- Sr3Ce2PuN6 in C2/m: ML-r2SCAN meta-GGA electronic permittivity by r2SCAN 9.2
- ScPS4 in I4_1/acd, no. 142, N_S, at the chemical potential limit most favorable to the defect: ML-r2SCAN with HSE06 band edges (remark: further charges may be stable) formation energy with Fermi level in mid gap 1.54 eV
- monolayer ZrSe2 on Os(0001): ML-r2SCAN+rVV10 with HSE06 band edges (remark: this method failed a lab check) electron barrier 0.39 eV
- monoclinic Sr2CaWO6, H_i: an ML model of the study of a defect (r2SCAN, against HSE06's band edges) (remark: further charges may be stable) defect's formation energy in mid-gap, under the growth that favours it 0.15 eV